# Machine-learning estimates for known or invented materials

According to ML-r2SCAN meta-GGA, NaHf7Zr12Te7N21 (P21/m) has a hole effective mass of 0.6 mₑ.
According to an ML model of a calculation of effective masses (r2SCAN on HSE06's structure, without spin-orbit coupling), Ca4 Ga6 O13 (Amm2, orthorhombic) has an average effective mass of holes of 5 mₑ.